Surrogate-model predictions

At the ML-predicted r2SCAN level, vacancy-assisted As on Si sites (with V_Si) [+2] in Si [Fd-3m] (diamond-cubic) shows a hopping barrier for long-range diffusion of 1.6 eV.

According to surrogate HSE06, a complex of a Se_O substitution and W substituting for Hf in polar orthorhombic HfO2 has an energy released by the reaction Se_O(0) + W_Hf(-3) → Se_O–W_Hf(-3) of 1.27 eV.